Ho1 Pt2 Si2 (I4/mmm) by ML-r2SCAN meta-GGA -> room-temperature resistivity 22 micro-ohm cm
O1 Sb1 (Pm-3m) by ML-r2SCAN meta-GGA -> room-temperature resistivity 31 micro-ohm cm
SrSi (strontium monosilicide) (Pm-3m) by ML-DFT (PBEsol) -> room-temperature resistivity 40 micro-ohm cm
Cu1 Ga1 P1 Si1 (I4/mcm) by ML-r2SCAN meta-GGA -> room-temperature resistivity 25 micro-ohm cm
Hf3 Rh1 (P3m1) by ML-PBEsol with spin–orbit coupling -> room-temperature resistivity 145 micro-ohm cm
Al5 Ca1 Pd1 (P4/mmm) by ML-r2SCAN meta-GGA -> room-temperature resistivity 11 micro-ohm cm
Zr8PdW7N6 (P-6m2) by ML-r2SCAN meta-GGA -> room-temperature resistivity 42 micro-ohm cm
As12 Rh4 Sr1 (Im-3) by ML-r2SCAN meta-GGA -> room-temperature resistivity 126 micro-ohm cm
DyGa2Si2 (I4/mmm) by ML-r2SCAN meta-GGA -> room-temperature resistivity 20 micro-ohm cm
Sc3 Si5 (Fdd2) by ML-r2SCAN meta-GGA -> room-temperature resistivity 43 micro-ohm cm
Nb2 Zn1 (Fmmm) by ML-r2SCAN meta-GGA -> room-temperature resistivity 29 micro-ohm cm
As1 La2 Li1 Pd8 (Cmcm) by ML-r2SCAN meta-GGA -> room-temperature resistivity 35 micro-ohm cm
Al1 Au1 Hg6 La3 Y16 (P3m1) by ML-r2SCAN meta-GGA -> room-temperature resistivity 191 micro-ohm cm
Sc3TaZn2 (Pmn21) by ML-r2SCAN meta-GGA -> room-temperature resistivity 97 micro-ohm cm
Au7Si (Fm-3m) by ML-r2SCAN meta-GGA -> room-temperature resistivity 19 micro-ohm cm
Ir4 Mg3 Zr1 (Pm-3m) by ML-r2SCAN meta-GGA -> room-temperature resistivity 4.2 micro-ohm cm